C7H12N2O3 [P-1]
functional: ML-HSE06
optical permittivity ε_opt: 2.51

Ac₅Y₃CSe₂N₈ [P2₁]
functional: ML-r2SCAN
ε_elec from r2SCAN: 6.89

Fr₅(AlF₄)F₄ [I4̄]
functional: ML-HSE06
optical permittivity ε_opt: 2.28

V₂S₅ [P4/n]
functional: ML-r2SCAN
optical permittivity ε_opt: 11.7

Ca₃V₄O₁₃ [C2/c]
functional: ML-HSE06
optical permittivity ε_opt: 3.32

AgPbZrVO₆ [R3]
functional: ML-r2SCAN
ε_elec from r2SCAN: 6.83

Na3Ag14GaBr18 [P31m]
functional: ML-r2SCAN
ε_elec from r2SCAN: 4.04

Ag₂SnTe₂S [Cc]
functional: ML-r2SCAN
ε_elec from r2SCAN: 12.2

SmHfZr₄GeNbO₁₆ [P1]
functional: ML-HSE06
optical permittivity ε_opt: 4.42

MgTiN₂ [I4₁/amd]
functional: ML-HSE06
optical permittivity ε_opt: 9.7

Mg2CO4 [Cmc21]
functional: ML-HSE06
optical permittivity ε_opt: 2.63

Rb₃Na₂PbF₉ [P3̄m1]
functional: ML-HSE06
optical permittivity ε_opt: 2.06